Rough figures, taken from calculations and perturbed at random

Calculations on Ca on Ga's site next to interstitial Ga in β-Ga2O3 (C2/m) with approximate HSE yield a binding energy Eb (positive if bound) for n-type limit, EF = Ec of 0.76 eV.